According to ML-DFT (r2SCAN), Sr4AlSi3 (strontium aluminum silicide) [Pmm2] has a heat of formation of -0.5 eV atom⁻¹.

According to ML-DFT (r2SCAN), Be on InP(110) has a γ_int of 1.6 J/m².

At the ML-r²SCAN+rVV10 level, amorphous Si65Bi22Hf9Sb4 oxide (remark: a learned potential made the glass) shows an elastic modulus (E) of 61 GPa.

According to ML-r²SCAN+rVV10, Fe(110)/SiGe(110) (remark: this method failed a lab check) has a work per unit area to separate the interface into two free surfaces of 3.6 J/m².

At the ML-DFT (r2SCAN) level, K4As2O7 [C2/m] shows an effective mass (holes) of 10 m_0.

At the ML-DFT (r2SCAN) level, Sr3AlThTaO9 [P3m1] shows a B0 of 155 GPa.

At the ML-r²SCAN with HSE06's shift level, a-Hf0.71Mg0.29O1.71 (remark: a learned potential made the glass; this method failed a lab check) shows an estimated Tauc bandgap Eg of 5.6 eV.

According to ML-DFT (r2SCAN), Al6ZnSn [C2/m] has a plasma frequency ωp of 9.4 eV.

According to ML-r²SCAN+U, ScVTcAgF10 [P-1] has an estimated E_gap of 1.2 eV.

At the ML-r²SCAN+rVV10 level, Nb5Si3(110)/InF3(10-14) (remark: this method failed a lab check) shows a work per unit area to separate the interface into two free surfaces of 2.7 J/m².

According to ML-r²SCAN+D3, a-Si0.06As0.12Sb0.16Te0.16S0.5 (remark: a learned potential made the glass) has an estimated band gap Eg excluding band-tail states of 1.6 eV.

According to ML-DFT (r2SCAN), the a-SiO2/a-HfO2 heterostructure with a ternary oxide interlayer of 75 cation% Ca and 25 cation% La (remark: a learned potential made the glass; this method failed a lab check; the HfO2 is largely crystalline) has a Vt shift of -0.83 V.

According to ML-r²SCAN+U, Si2TiVO6 [P2_1/c] (remark: without LO-TO splitting) has a highest-frequency Γ mode without LO–TO splitting of 1039 cm⁻¹.

At the ML-r²SCAN on a learned potential's paths level, Te vacancy hopping in NiSiTe [R-3m] (path: the easiest) shows a diffusion energy barrier of 1.3 eV.

According to ML-DFT (r2SCAN), the Al(N) alloy at 400 K has a grain-boundary segregation free energy ΔG_seg of -0.4 eV.

At the ML-DFT (r2SCAN) level, amorphous SiO2/HfO2 with an oxide layer of 50% Lu and 50% Ti (remark: a learned potential made the glass; this method failed a lab check; the HfO2 is largely crystalline) shows a Vt shift of -0.09 V.